ML-r2SCAN gives ZnTi₃O [#221] an unscreened Drude plasma frequency ħω_p of 2.35 eV.
ML-r2SCAN predicts that In₃PtY₂ [#69] has an unscreened Drude plasma frequency ħω_p of 3.90 eV.
ML-r2SCAN gives RuRh₂Ca [#123] an unscreened Drude plasma frequency ħω_p of 5.48 eV.
ML-r2SCAN predicts that MnAl2Si [I4/mmm] has an unscreened Drude plasma frequency ħω_p of 3.33 eV.
ML-r2SCAN gives Co₂Ga₅Y₃K₁₄ [#166] an unscreened Drude plasma frequency ħω_p of 1.22 eV.
ML-r2SCAN predicts that Au₅Sr [#191] has an unscreened Drude plasma frequency ħω_p of 6.27 eV.
ML-r2SCAN predicts that Y₁₀La₃Sr₃ [#46] has an unscreened Drude plasma frequency ħω_p of 1.48 eV.
ML-r2SCAN predicts that Pt₉Pd₁₀Cr₆Zn₃Hf₂ [#160] has an unscreened Drude plasma frequency ħω_p of 2.68 eV.
ML-r2SCAN gives Al₇Pt₃ [#229] an unscreened Drude plasma frequency ħω_p of 4.33 eV.
ML-r2SCAN predicts that In₁₆Ir₇Sc₆ [#225] has an unscreened Drude plasma frequency ħω_p of 2.43 eV.
ML-r2SCAN gives Ti₂Sb₉Pd₂Se₇ [#189] an unscreened Drude plasma frequency ħω_p of 2.04 eV.
ML-r2SCAN predicts that AlPdNi₆ [#123] has an unscreened Drude plasma frequency ħω_p of 5.24 eV.
ML-r2SCAN predicts that Al₄Mg₂AgLa [#123] has an unscreened Drude plasma frequency ħω_p of 4.17 eV.
ML-r2SCAN gives Sn₂AuLa₂ [#127] an unscreened Drude plasma frequency ħω_p of 2.70 eV.
ML-r2SCAN gives SrSb₂ [#191] an unscreened Drude plasma frequency ħω_p of 4.84 eV.
ML-r2SCAN predicts that SnZn₂Rh₄Hf [#123] has an unscreened Drude plasma frequency ħω_p of 3.59 eV.
ML-r2SCAN gives Al₂Zn₁₅La₂ [#166] an unscreened Drude plasma frequency ħω_p of 4.07 eV.
ML-r2SCAN predicts that In₃Cd₂Sr₂ [#63] has an unscreened Drude plasma frequency ħω_p of 3.37 eV.
ML-r2SCAN gives Sn₂ZnAu₆ [#12] an unscreened Drude plasma frequency ħω_p of 6.12 eV.
ML-r2SCAN gives Ga₈Ni₄Sc [#139] an unscreened Drude plasma frequency ħω_p of 4.46 eV.
ML-r2SCAN gives ZrLa [Pmmn] an unscreened Drude plasma frequency ħω_p of 3.66 eV.
ML-r2SCAN predicts that ZnRuN [Pnma] has an unscreened Drude plasma frequency ħω_p of 3.91 eV.
ML-r2SCAN predicts that Pd₃Y₂Ge [#166] has an unscreened Drude plasma frequency ħω_p of 4.48 eV.
ML-r2SCAN gives TaRu₂Mg [#63] an unscreened Drude plasma frequency ħω_p of 4.55 eV.